Estimates, from a fitted model

For each compound: ML-estimated bulk modulus [GPa]; ML-estimated volume per atom [Å³]
La1.95Pr0.05Ni1.67Cd = 56 23.5
GdI$_3$O$_6$ = 51 17.52
La$_{0.4}$Ce$_{0.6}$C$_2$ = 79 16.24
Rh4B5 = 261 9.75
Ta$_8$S$_9$ = 169 16.46
BaCaSi = 33.0 32.8
CaTb$_2$B$_6$O$_{13}$ = 142 10.13
AlB = 137 10.41
Ni$_3$O$_4$ (Fd$\bar{3}$m, #227) = 174 9.63
CoH = 196 6.49
Rb2Li2GeO4 = 47.7 15.03
Pd$_{0.04}$Rh$_{0.96}$ = 263 13.85
CuRh$_3$ = 224 13.33
MgSnSb$_2$ = 43.9 33.6
Si$_5$Ir$_4$ = 217 14.32
Co0.9Cu0.1N = 206 9.67